Surrogate-model predictions

surrogate HSE06 run on diamond cubic silicon, interstitial vanadium adjacent to a substitutional aluminum impurity finished: complex binding energy (neutral defects, positive if bound) = 1.69 eV
ML-HSE06 run on 2H-WSe2 in P63/mmc, substitutional Si on the W site and the Mg-on-W substitution on neighbouring sites finished: binding energy (positive if they attract) (Mg_W(-1) + Si_W(0) → Mg_W–Si_W(-1)) = 0.64 eV
surrogate HSE06 run on fluorite CaF2, Sr at a site normally held by Ca with one Be atom in place of a host Ca atom as its nearest neighbour finished: binding energy of the -1 complex = 0.29 eV
estimated HSE06 run on α-Al2O3, C_Al-Sn_Al pair finished: binding energy (positive if they attract) (C_Al(0) + Sn_Al(+1) → C_Al–Sn_Al(+1)) = 0.74 eV
ML-predicted HSE06 run on Hf0.5Zr0.5O2 in hafnia's polar orthorhombic form, with Hf and Zr in alternate (001) planes, complex of substitutional Al on the Zr sublattice and B at a Hf site finished: binding energy with the Fermi level at the conduction band's bottom = 0.02 eV
estimated HSE06 run on wurtzite AlN, nearest-neighbour pair of Sc substituting for Al and Ga occupying one N site finished: association energy for Ga_N(-1) + Sc_Al(0) → Ga_N–Sc_Al(-1) = 0.38 eV
ML-estimated HSE06 run on wurtzite GaN, first-neighbour pair formed by an extra Li atom between lattice sites and substitutional Ti on the Ga site finished: binding energy (positive if they attract) (Fermi level at the conduction band's bottom) = 0.16 eV
estimated HSE06 run on β-Si3N4, Mg_Si-Se_N complex finished: neutral binding energy = 5.7 eV
ML-estimated HSE06 run on orthorhombic Si2N2O, W on the Si site paired with a vacant N site finished: pair binding energy at total charge +3 = -0.64 eV
surrogate HSE06 run on InGaZnO4 in P2/m, Nb_In-V_Ga complex, an ordered alloy finished: binding energy (positive if they attract) (between neutral defects) = 4.38 eV
ML-estimated HSE06 run on monoclinic HfO2, N_O-V_O pair finished: binding energy of the +1 complex = 0.85 eV
ML-estimated HSE06 run on zinc-blende CdTe, interstitial Cr next to interstitial H finished: defect-pair binding energy for Cr_i(+2) + H_i(+1) → Cr_i–H_i(+3) = -0.4 eV